{"formula": "rhombohedral ZrPtSi", "sg": "R-3, no. 148", "xc": "ML-r²SCAN", "real part of the relative permittivity at 633 nm": 9.3}
{"formula": "Zr2TaPd3", "sg": "Cmmm", "xc": "ML-r²SCAN", "ρλ along the most favorable axis [×10⁻¹⁶ Ω m²]": 8.1}
{"formula": "YO2Ge2", "sg": "P-3m1", "xc": "ML-r²SCAN", "lowest unscreened intraband plasma energy over electric-field directions [eV]": 1.12}
{"formula": "GdNbO4(110)/AlNbO4(001) interface", "xc": "ML-r2SCAN+rVV10", "shortest nearest-neighbor distance across the interface [Å]": 1.99}
{"formula": "Ti3Pt", "sg": "Pm-3m", "xc": "ML-r²SCAN", "phonon free energy F_ph(1000 K) [meV atom⁻¹]": -377}
{"formula": "rhombohedral InSnGeSb", "sg": "R3m, no. 160", "xc": "ML-r2SCAN+rVV10", "density of states at the Fermi level [per eV per atom]": 0.0244}
{"formula": "cubic Cs2KRhCl6", "sg": "Fm-3m, no. 225", "xc": "ML-r2SCAN+rVV10 shifted to the HSE06 gap", "predicted absorption onset relative to the band gap [eV]": 0.460}
{"formula": "RuAgZn2", "sg": "P4/mmm", "xc": "ML-r²SCAN", "spin polarization of the current [%]": 14}